{"compound": "amorphous Hf0.63Zr0.32Nb0.05O2.02", "method": "ML-r²SCAN with HSE06's shift", "remark": "a learned potential made the glass; this method failed a lab check", "predicted Tauc bandgap E_g [eV]": 4.73}
{"compound": "amorphous Ti0.55Si0.24Nb0.21O2.1", "method": "ML-r²SCAN with HSE06's shift", "remark": "a learned potential made the glass; this method failed a lab check", "predicted Tauc bandgap E_g [eV]": 4.22}
{"compound": "amorphous Lu55Cr45 oxide", "method": "ML-r²SCAN with HSE06's shift", "remark": "a learned potential made the glass; this method failed a lab check", "predicted Tauc bandgap E_g [eV]": 3.82}
{"compound": "amorphous Ge0.4Te0.3S0.15Se0.15", "method": "ML-r²SCAN with HSE06's shift", "remark": "a learned potential made the glass; this method failed a lab check", "predicted Tauc bandgap E_g [eV]": 0.74}
{"compound": "amorphous barium aluminum lanthanum oxynitride (Ba0.46Al0.34La0.2O1.037N0.155)", "method": "ML-r²SCAN with HSE06's shift", "remark": "a learned potential made the glass; this method failed a lab check", "predicted Tauc bandgap E_g [eV]": 3.51}
{"compound": "amorphous W14Te52Se34", "method": "ML-r²SCAN with HSE06's shift", "remark": "a learned potential made the glass; this method failed a lab check", "predicted Tauc bandgap E_g [eV]": 0.88}
{"compound": "amorphous Sn0.74Al0.12In0.1Zn0.04O1.85", "method": "ML-r²SCAN with HSE06's shift", "remark": "a learned potential made the glass; this method failed a lab check", "predicted Tauc bandgap E_g [eV]": 2.35}
{"compound": "amorphous Al75Hf25 oxide", "method": "ML-r²SCAN with HSE06's shift", "remark": "a learned potential made the glass; this method failed a lab check", "predicted Tauc bandgap E_g [eV]": 5.90}
{"compound": "amorphous Ba72Si28 oxide", "method": "ML-r²SCAN with HSE06's shift", "remark": "a learned potential made the glass; this method failed a lab check", "predicted Tauc bandgap E_g [eV]": 4.67}
{"compound": "amorphous silicon zirconium oxynitride (Si0.73Zr0.27O1.714N0.19)", "method": "ML-r²SCAN with HSE06's shift", "remark": "a learned potential made the glass; this method failed a lab check", "predicted Tauc bandgap E_g [eV]": 4.94}
{"compound": "amorphous P0.59Si0.41O2.29", "method": "ML-r²SCAN with HSE06's shift", "remark": "a learned potential made the glass; this method failed a lab check", "predicted Tauc bandgap E_g [eV]": 7.57}
{"compound": "amorphous Ta0.69Si0.19Al0.12O2.28", "method": "ML-r²SCAN with HSE06's shift", "remark": "a learned potential made the glass; this method failed a lab check", "predicted Tauc bandgap E_g [eV]": 4.84}
{"compound": "amorphous Se0.51S0.31Si0.18", "method": "ML-r²SCAN with HSE06's shift", "remark": "a learned potential made the glass; this method failed a lab check", "predicted Tauc bandgap E_g [eV]": 1.90}
{"compound": "amorphous Hf61W34Ti5 oxide", "method": "ML-r²SCAN with HSE06's shift", "remark": "a learned potential made the glass; this method failed a lab check", "predicted Tauc bandgap E_g [eV]": 4.13}
{"compound": "amorphous 46.2P2O5–21.8Na2O–31.9SiO2 (mol%)", "method": "ML-r²SCAN with HSE06's shift", "remark": "a learned potential made the glass; this method failed a lab check", "predicted Tauc bandgap E_g [eV]": 7.16}
{"compound": "amorphous Zr0.35Ca0.31Ti0.25Si0.09O1.69", "method": "ML-r²SCAN with HSE06's shift", "remark": "a learned potential made the glass; this method failed a lab check", "predicted Tauc bandgap E_g [eV]": 4.61}